Predictions of a model fitted to DFT for known or invented materials (not simulated directly).

With ML-DFT-r2SCAN, we obtain for Be3Bi on amorphous Al2O3 with 7 O/nm² between them (remark: a learned potential made the glass) a unrelaxed work of separation of 2.75 J/m².
Calculations on Te5Y4(31-2) [C2/m, no. 12] with ML-DFT-r2SCAN yield a work function of 3.36 eV.
With ML-DFT-r2SCAN, we obtain for dilute-limit Zn incorporation in alpha-elemental tantalum a heat of solution from its element of 0.28 eV.
With ML-r2SCAN+rVV10 with HSE06 band edges, we obtain for a calcium-on-sodium antisite (CaNa) in Ca3NaS3Si [Pban, no. 50] (in the growth that favours it most) (remark: further charges may be stable) a formation energy with Fermi level in mid gap of 0.15 eV.
With ML-DFT-r2SCAN, we obtain for Mg3Sn2Te6 [P-31c, no. 163] (temperature: 300) a mean lattice thermal conductivity with one isotope of each element at 300 K by the Boltzmann equation in r2SCAN of 0.83 W/(m K).
With ML-r2SCAN with hybrid band edges, we obtain for amorphous Y1O0.91N0.39 on monolayer MoS2 (remark: a learned potential made the glass; this method failed a lab check) an electron barrier of 2.49 eV.
With ML-DFT-r2SCAN, we obtain for W5Si3 on N-terminated diamond(001) an interface energy of 3.28 J/m².
With ML-DFT-r2SCAN, we obtain for Al5GaKO11W [P-1, no. 2] a shear modulus of 58 GPa.